Estimated by a model fitted to DFT

{"compound": "film of tetragonal TaO2(110) on hexagonal Ru2B3(10-12)", "method": "surrogate r2SCAN+rVV10", "W_sep [J/m^2]": 2.5}
{"compound": "film of cubic AuZn(100) on cubic K2Te(111)", "method": "surrogate r2SCAN+rVV10", "remark": "this method failed a lab check: work of separation", "W_sep [J/m^2]": 0.6}
{"compound": "Pmmn Ag3Sn(001) on Cmcm Hf3AlN(001)", "method": "surrogate r2SCAN+rVV10", "W_sep [J/m^2]": 2.3}
{"compound": "film of tetragonal NbAs(001) on cubic Na(110)", "method": "surrogate r2SCAN+rVV10", "W_sep [J/m^2]": 1.3}
{"compound": "film of orthorhombic BaI2(101) on rhombohedral TeO3(11-20)", "method": "surrogate r2SCAN+rVV10", "W_sep [J/m^2]": 1}
{"compound": "film of cubic CoSi2(111) on tetragonal Ti4O5(101)", "method": "surrogate r2SCAN+rVV10", "W_sep [J/m^2]": 3.7}
{"compound": "film of hexagonal MoP(10-10) on orthorhombic Y3Ge4(001)", "method": "surrogate r2SCAN+rVV10", "W_sep [J/m^2]": 2.1}
{"compound": "P-3m1 Ni2In3(0001) on I4/mmm Hf3Te2(001)", "method": "surrogate r2SCAN+rVV10", "W_sep [J/m^2]": 0.6}
{"compound": "P-6m2 TaN(11-20) on P63/mmc Be(0001)", "method": "surrogate r2SCAN+rVV10", "W_sep [J/m^2]": 3.2}
{"compound": "R-3m RbDyS2(0001) on C2/m As2Te3(001)", "method": "surrogate r2SCAN+rVV10", "W_sep [J/m^2]": 0.3}
{"compound": "film of tetragonal InBi(001) on tetragonal Cr5B3(001)", "method": "surrogate r2SCAN+rVV10", "W_sep [J/m^2]": 2.4}
{"compound": "film of cubic LaMg3(100) on trigonal BaSb2O6(10-12)", "method": "surrogate r2SCAN+rVV10", "remark": "this method failed a lab check: work of separation", "W_sep [J/m^2]": 3.4}
{"compound": "interface between Ba(110) and pseudobrookite-type Ta3N5(110)", "method": "surrogate r2SCAN+rVV10", "remark": "this method failed its lab check", "W_sep [J/m^2]": 1.4}
{"compound": "film of cubic YH2(111) on cubic NaF(100)", "method": "surrogate r2SCAN+rVV10", "remark": "this method failed a lab check: work of separation", "W_sep [J/m^2]": 0.4}
{"compound": "Fm-3m Pb(110) on P-6m2 WC(11-20)", "method": "surrogate r2SCAN+rVV10", "W_sep [J/m^2]": 2.2}
{"compound": "film of tetragonal FePt(001) on hexagonal YSi2(10-10)", "method": "surrogate r2SCAN+rVV10", "W_sep [J/m^2]": 3.8}